Surrogate-model predictions

{"formula": "monoclinic ZrO2", "case": "boron replacing zirconium adjacent to gallium replacing zirconium (BZr–GaZr)", "xc": "surrogate HSE", "binding energy (positive if they attract) (B_Zr(+1) + Ga_Zr(0) → B_Zr–Ga_Zr(+1)) [eV]": 1.36}
{"formula": "m-HfO2", "case": "potassium replacing hafnium adjacent to an interstitial lithium atom (K_Hf–Li_i)", "xc": "surrogate HSE", "binding energy (positive if they attract) (K_Hf(+1) + Li_i(+1) → K_Hf–Li_i(+2)) [eV]": 0.14}